| Compound | Symmetry | Method | C_abs/V of a small sphere in water (700–1350 nm) [μm²/μm³] |
|---|---|---|---|
| ZrTa2Te6 | C2/m, no. 12 | ML-r2SCAN+rVV10 | 8.5 |
| MnCoAs | P4/nmm, no. 129 | ML-r2SCAN meta-GGA | 5.4 |
| Sc4TaTi3Cr4Mo12 | Cmcm, no. 63 | ML-r2SCAN meta-GGA | 3.6 |
| Mg6Ti6Co3Ge4Pd3 | P1, no. 1 | ML-r2SCAN meta-GGA | 4.0 |
| Mg3Al10Zn18Ga8 | I4/mmm | ML-r2SCAN meta-GGA | 1.6 |
| SrGaSi3 | I4mm, no. 107 | ML-r2SCAN meta-GGA | 4.8 |
| Zr5Zn6NiSb2Ru2 | C2/m, no. 12 | ML-r2SCAN meta-GGA | 4.7 |
| Sr6HfSc4TaC6N6 | C2/m, no. 12 | ML-r2SCAN meta-GGA | 8.4 |
| AuAs3 | Pmm2 | ML-r2SCAN meta-GGA | 2.8 |
| La3AlFe13Ge10 | P21/c, no. 14 | ML-r2SCAN meta-GGA | 5.1 |
| Ca3CoSn7 | Amm2, no. 38 | ML-r2SCAN meta-GGA | 4.4 |
| Ba2Si4Zr5 | Fmmm, no. 69 | ML-r2SCAN meta-GGA | 6.0 |
| HfTaCo2 | Fm-3m, no. 225 | ML-r2SCAN meta-GGA | 6.5 |
| RhPbSb | P21/c, no. 14 | ML-r2SCAN meta-GGA | 5.1 |
| Mg4Ni9Mo2Pd9 | C2, no. 5 | ML-r2SCAN meta-GGA | 3.3 |
| Mg3VIr4 | P4/mmm, no. 123 | ML-r2SCAN meta-GGA | 4.2 |
| Mn4Os3Pt | Pmmm, no. 47 | ML-r2SCAN meta-GGA | 3.5 |
| La2Ru4Al3Ge | P-4m2, no. 115 | ML-r2SCAN meta-GGA | 4.9 |
| ordered SrSn0.5Ge0.5 | Amm2, no. 38 | ML-r2SCAN meta-GGA | 4.7 |
| AlLa5P | P4/mmm, no. 123 | ML-r2SCAN meta-GGA | 4.4 |
| HfFe15Ni5Sb4Ru3 | Imm2, no. 44 | ML-r2SCAN meta-GGA | 4.5 |
| Ti2CoC | P21/m, no. 11 | ML-r2SCAN meta-GGA | 4.4 |
| V2RhP | R3m, no. 160 | ML-r2SCAN meta-GGA | 3.2 |
| Nd6ZnTe3S2 | C2/m, no. 12 | ML-r2SCAN+rVV10 | 12 |